Output of a DFT surrogate (not simulated directly):

ML-r²SCAN+rVV10 with HSE06 band edges predicts that tetragonal Zr2Ni(110) on a tetragonal CdSnAs2(110) substrate (remark: this method failed a lab check) has a hole barrier of 0.5 eV.